Estimates from a network trained on simulations for possibly hypothetical materials.

Tl3Nb(O2)4 [I-42m] was studied in ML-r2SCAN (remark: without LO-TO splitting), where its top zone-centre optical mode equals 820 cm^-1.

The (100) surface of Zn3Mn3O8 [C2/m] (from the bulk band edges) was studied in ML-r2SCAN+U, where its ionization energy equals 4.75 eV.

Within ML-r2SCAN, a-SiO2/(In,Mo)O_x/a-HfO2 (In:Mo = 50:50 in the interlayer) (remark: a learned potential made the glass; this method failed a lab check; the HfO2 is largely crystalline) is found to have a threshold voltage shift of -0.205 V.

Fm-3m SrTe(100) on P41212 SiO2(100) was studied in ML-r2SCAN+rVV10 (remark: this method failed a lab check), where its separation work equals 1.53 J/m2.